ML estimates for materials that may not exist (not simulated directly):

We ran ML-r²SCAN + spin-orbit coupling on Ba$_{2}$Sr(BO$_{3}$)$_{2}$ (R$\bar{3}$m) and found that its band gap E$_{g}$ including spin-orbit coupling (r2SCAN) is 4.3 eV.